Crystal; Symmetry; Case; Functional; Remark; Result
InAs/InAlAs (In fraction 0.8125) heterojunction grown on In₀.₂₅Al₀.₇₅As(001); -; -; ML-HSE06+SOC; this method failed a lab check; hole barrier from the first layer into the second 0.16 eV
LuCo₂Al₂; I4/mmm, no. 139; -; ML-DFT-r2SCAN; -; shear modulus 58 GPa
AlN(11-20)/ZnPdF₆(01-12) junction; -; -; ML-r²SCAN+rVV10 with HSE06 band edges; -; valence offset (film less substrate) 1.65 eV
Sr₅Si₃O₁₂F; P2₁, no. 4; -; ML-r²SCAN+U; -; hole mass 13.0 m_e
MgV2O6; Pbcn; interstitial V; ML-DD-RSH-CAM; further charges may be stable; transition level above valence band (0/-1) 3.11 eV
Fm-3m PbTe(110) on F-43m LiZnN(110), fit 3; -; -; ML-r²SCAN+rVV10 with HSE06 band edges; -; valence offset (film less substrate) 0.36 eV
AlAg; Fmm2, no. 42; (110) facet; ML-DFT-r2SCAN; -; adsorption energy of H2O by r2SCAN -0.60 eV
P-3m1 ZrSe2(0001) on I-4 BPO4(100); -; -; ML-r²SCAN+rVV10 with HSE06 band edges; -; valence offset (film less substrate) 5.97 eV
Sr₃Fe deposited on HfO₂; -; -; ML-DFT-r2SCAN; "a learned potential made the glass; this method failed a lab check"; effective work function 3.24 eV
Ba₂ZnMoO₆; I4/m, no. 87; (112) facet; an ML model of the study of adsorption in HSE06+D4 (starting from r²SCAN's structures); -; adsorption energy of OH by HSE06+D4 0.78 eV
MgHfPd₆; P4/mmm, no. 123; -; ML-DFT-r2SCAN; -; shear modulus 60 GPa
Ir₅PtZn₆; Cmmm, no. 65; -; ML-DFT-r2SCAN; -; formation energy -0.25 eV per atom
Ba₃S₄O₁₁; P2₁2₁2, no. 18; (001) facet, from the bulk band edges; ML-DFT-HSE06; -; ionization potential 6.33 eV
CaAu₃Sn₂; C2/m, no. 12; (110) facet; ML-DFT-r2SCAN; -; adsorption energy of CO by r2SCAN -0.59 eV
MnNbFe₂Te₄; P6₃mc, no. 186; for T = 300 K; ML-DFT-r2SCAN; -; isotopically pure lattice thermal conductivity 2.84 W/(m K)
LaScO₃/La₀.₅Y₀.₅InO₃ heterojunction grown on PrScO₃(001); -; -; an ML model of a dielectric-dependent hybrid+SOC; this method failed a lab check; hole barrier from the first layer into the second -0.16 eV